Machine-learning estimates, not calculations

surrogate HSE06 gives a nearest-neighbor pair of a Nb_Ti substitution and B on the Ti site in anatase (TiO2) (remark: shallow levels aren't counted) a (+1/0) level measured from the valence band maximum of 0.85 eV. estimated r2SCAN predicts that Si(O) diffusing via V(O) carrying total charge -2 in θ-Al2O3 has a long-range migration barrier of 4.23 eV. ML-HSE06 predicts that Ge on Ga's site next to interstitial C in hexagonal GaN has a pair binding energy at total charge +3 of -1.12 eV. estimated HSE06 predicts that Y on the Zr sublattice paired with a single Ba atom replacing Zr at nearest-neighbour distance in m-ZrO2 (remark: shallow levels aren't counted) has a (0/-1) level measured from the valence band maximum of 0.82 eV. ML-estimated HSE06 predicts that Si on O's site next to a vacancy of Hf in monoclinic HfO2 (remark: shallow levels aren't counted) has a thermodynamic charge transition level (-4/-6) from the valence band of 4.64 eV. ML-predicted HSE06 predicts that Be on C's site next to Fe on C's site in 4H-SiC (space group P63mc) (remark: shallow levels aren't counted) has a -2/-3 level below the conduction band minimum of 0.04 eV. ML-estimated HSE06 predicts that Li on Mo's site next to Zr on Mo's site in bulk 2H-MoS2 has a binding energy (positive if they attract) (Li_Mo(0) + Zr_Mo(-2) → Li_Mo–Zr_Mo(-2)) of 0.62 eV. surrogate HSE06 predicts that Sc on In's site next to interstitial H in cubic In2O3 has a binding energy (positive if they attract) (Fermi level at the conduction band's bottom) of 0.17 eV. estimated HSE06 predicts that vanadium interstitial migration in indium phosphide (InP) (2+ charge state) has a migration barrier of 1.39 eV. surrogate HSE06 gives the N monovacancy paired with one Fe atom in place of a host Al atom at nearest-neighbour distance in wurtzite AlN (space group P63mc) a reaction energy gain for Fe_Al(0) + v_N(+3) → Fe_Al–v_N(+3) of 0.33 eV. estimated HSE06 predicts that the nearest-neighbour pair of C occupying one Si site and a single Ag atom replacing Ge in zinc-blende SiGe (space group F-43m) (an ordered alloy) (remark: shallow levels aren't counted) has a transition level below conduction band (-1/-2) of 0.16 eV. surrogate HSE06 predicts that the 1NN complex of the Sr_Al substitutional defect with a single Mg atom replacing Al in zinc-blende AlAs (space group F-43m) has a charge-conserving binding energy for Mg_Al(-1) + Sr_Al(+1) + h⁺ → Mg_Al–Sr_Al(+1) of 0.4 eV. surrogate HSE06 predicts that the Zr_Ce-Cu_i pair in fluorite CeO2 (remark: shallow levels aren't counted) has a location of ε(+1/-1) above the valence band edge of 3.34 eV. surrogate HSE06 gives the Sb_Si-V_Si pair in charge state -2 in silicon a migration barrier of 1.32 eV. surrogate HSE06 gives Cl_int(-1) in bixbyite Y2O3 a migration barrier of 1.52 eV. estimated HSE06 predicts that a nearest-neighbor pair of a K_i interstitial and Ga on the O site in alpha-quartz SiO2 (space group P3221) (remark: shallow levels aren't counted) has a E(+1/0) − E_VBM of 3.21 eV. ML-HSE06 gives the Ga interstitial immediately neighbouring La at a site normally held by Ga in beta-Ga2O3 (space group C2/m) a complex binding energy, La_Ga(0) + Ga_i(+3) → La_Ga–Ga_i(+3) of 0.37 eV. ML-estimated HSE06 gives a gallium atom occupying an oxygen site beside fluorine substituting for oxygen in wurtzite ZnO a binding energy (positive if they attract) (Fermi level at the valence band's top) of -0.98 eV. ML-estimated HSE06 gives Be on Ga's site next to W on Ga's site in zinc-blende GaAs a binding energy (attraction positive) for Be_Ga(-1) + W_Ga(+2) → Be_Ga–W_Ga(+1) of 0.49 eV. ML-estimated HSE06 gives the Ca_Sn-Lu_Sn pair in rutile SnO2 a binding energy of the 0 complex of 1.26 eV. ML-predicted HSE06 predicts that the +1 state of Ni interstitial in ZrSiO4 (space group I41/amd) (zircon-type) has a long-range migration barrier of 0.31 eV. ML-r2SCAN gives Pd on the Ge site paired with a Ge vacancy [+2] in Ge (space group Fd-3m) (diamond-cubic) a migration energy of 1.19 eV. ML-predicted HSE06 predicts that Cl on As's site next to N on As's site in zinc-blende BAs has a binding energy (positive if they attract) (between neutral defects) of 0.75 eV. ML-HSE06 predicts that Al on Hf's site next to Sc on Hf's site in HfSiO4 (space group I41/amd) (remark: shallow levels aren't counted) has a E(0/-1) − E_VBM of 1.06 eV.